## SrWON2 (P1), Nd on Sr's site
ML-r2SCAN with HSE06 band edges results
remark: further charges may be stable; 4f levels left out
(+1/0) level relative to the valence band maximum: 1.4 eV

## YNpO4 (No. 15), Zr at the Y position
ML-r2SCAN with HSE06 band edges results
remark: further charges may be stable
(+1/0) level relative to the valence band maximum: 2.3 eV

## Sc2TeS2 (No. 71), S monovacancy
ML-HSE results
remark: further charges may be stable
(+1/0) level relative to the valence band maximum: 1.6 eV

## AgFe2S3 (No. 14), antisite Ag on the Fe sublattice
ML-HSE results
remark: further charges may be stable
(+1/0) level relative to the valence band maximum: 0.2 eV

## ZnSbP (No. 92), S at the P position
ML-HSE results
remark: further charges may be stable
(+1/0) level relative to the valence band maximum: 1.1 eV

## SrTiN2 (No. 129), S at the N position
ML-HSE results
remark: further charges may be stable
(+1/0) level relative to the valence band maximum: 2.0 eV

## magnesium pyrovanadate (No. 2), O self-interstitial
ML-HSE results
remark: further charges may be stable
(+1/0) level relative to the valence band maximum: 1.6 eV

## Sr2ZnPdO5 (Cmc21), Pr on Sr's site
ML-HSE results
remark: further charges may be stable; 4f levels left out
(+1/0) level relative to the valence band maximum: 1.5 eV

## Zr3Sn2Se8 (No. 12), Nb at the Zr position
ML-HSE results
remark: further charges may be stable
(+1/0) level relative to the valence band maximum: 0.5 eV

## NaBe2AlTe4 (No. 121), Si at the Al position
ML-r2SCAN+rVV10 with HSE06 band edges results
remark: further charges may be stable
(+1/0) level relative to the valence band maximum: 1.6 eV

## silicon dioxide (No. 20), H in an interstitial position
ML-r2SCAN with HSE06 band edges results
remark: further charges may be stable
(+1/0) level relative to the valence band maximum: 4.8 eV

## Cu2CdGeSe2S2 (C2), In on Cd's site
ML-HSE results
remark: further charges may be stable
(+1/0) level relative to the valence band maximum: 1.2 eV

## Al5As3S3 (Pmm2), Mn on Al's site
ML-r2SCAN with HSE06 band edges results
remark: further charges may be stable
(+1/0) level relative to the valence band maximum: 0.2 eV

## Sc2W3O12 (Pbcn), N on O's site
ML-r2SCAN with HSE06 band edges results
remark: further charges may be stable
(+1/0) level relative to the valence band maximum: 1.4 eV

## MgMoTeO6 (P21212), interstitial H
ML-r2SCAN+rVV10 with HSE06 band edges results
remark: further charges may be stable
(+1/0) level relative to the valence band maximum: 3.0 eV

## Zn2VN3 (No. 36), Si at the vanadium position
ML-HSE results
remark: further charges may be stable
(+1/0) level relative to the valence band maximum: 0.2 eV

## SrCaLaSbO6 (P-1), Te on Sb's site
ML-r2SCAN with HSE06 band edges results
remark: further charges may be stable
(+1/0) level relative to the valence band maximum: 4.0 eV

## Sr3Si4P6 (P21/m), S on Sr's site
ML-r²SCAN results
remark: further charges may be stable
(+1/0) level relative to the valence band maximum: 0.3 eV

## yttrium trifluoride (No. 176), H in an interstitial position
ML-HSE results
remark: further charges may be stable
(+1/0) level relative to the valence band maximum: 6.8 eV

## Be3Se2Te (No. 9), F at the Te position
ML-DD-RSH-CAM results
remark: further charges may be stable
(+1/0) level relative to the valence band maximum: 2.4 eV

## LiInSeS (P3m1), Se on S's site
ML-r2SCAN+rVV10 with HSE06 band edges results
remark: further charges may be stable
(+1/0) level relative to the valence band maximum: 0.1 eV

## CaMgSi (Pnma), Eu on Ca's site
ML-r2SCAN with HSE06 band edges results
remark: further charges may be stable
(+1/0) level relative to the valence band maximum: 0.1 eV

## ordered Hf0.75Zr0.25S2 (No. 166), H in an interstitial position
ML-r2SCAN+rVV10 with HSE06 band edges results
remark: further charges may be stable
(+1/0) level relative to the valence band maximum: 1.7 eV

## ordered Ga0.25Al1.75O3 (No. 148), F at the O position
ML-r2SCAN with HSE06 band edges results
remark: further charges may be stable
(+1/0) level relative to the valence band maximum: 6.4 eV

## Zn4P6ON12 (I-43m), Cu on Zn's site
ML-r2SCAN with HSE06 band edges results
remark: further charges may be stable
(+1/0) level relative to the valence band maximum: 0.4 eV

## AgZn2GaO4 (No. 121), Cl at the O position
ML-r2SCAN with HSE06 band edges results
remark: further charges may be stable
(+1/0) level relative to the valence band maximum: 1.6 eV

## AgPbY5O9 (No. 14), Ce at the Ag position
ML-HSE results
remark: further charges may be stable
(+1/0) level relative to the valence band maximum: 2.6 eV

## BaHfN2 (No. 129), Hf self-interstitial
ML-r2SCAN with HSE06 band edges results
remark: further charges may be stable
(+1/0) level relative to the valence band maximum: 2.3 eV

## CaSnAsP (No. 24), La at the Ca position
ML-r2SCAN+rVV10 with HSE06 band edges results
remark: further charges may be stable
(+1/0) level relative to the valence band maximum: 1.6 eV

## C6H4N4O3Mg (No. 14), N monovacancy
ML-HSE results
remark: further charges may be stable
(+1/0) level relative to the valence band maximum: 3.4 eV

## ordered In0.25Al0.75P (No. 215), Al self-interstitial
ML-r2SCAN with HSE06 band edges results
remark: further charges may be stable
(+1/0) level relative to the valence band maximum: 2.3 eV